A fitted model's guesses for materials that may not exist (not first-principles results).

compound; space group; system; theory; remark; result
HfNi2Si2 on GaP(001); -; -; ML-r²SCAN with HSE06 band edges; this method failed a lab check; n-type Schottky barrier 1.19 eV
NiCa7; Fm-3m; Ca migration by the vacancy mechanism, path: the easiest; ML-r²SCAN on a learned potential's paths; -; E_mig 0.31 eV
bilayer Sb2TeSe2; -; -; ML-r²SCAN+rVV10; this method failed a lab check; work of separation W_sep 0.311 J/m2
amorphous Hf75La17B8 oxide; -; -; ML-r²SCAN with HSE06's shift; "a learned potential made the glass; this method failed a lab check"; predicted Tauc gap energy E_T 5.56 eV
β-wolfram; -; dilute limit of Fe doping; ML-r2SCAN; -; heat of solution ΔH_sol from the pure element 0.68 eV
cobalt metal; P63/mmc; dilute limit of Ga doping; ML-r2SCAN; -; heat of solution ΔH_sol from the pure element -0.43 eV
ZrRhAu2; P4/nmm; (001) face; ML-r²SCAN+rVV10; -; vacuum work function 4.86 eV
Y2Cu5Bi; P-6m2; -; ML-r2SCAN; -; K_0 88 GPa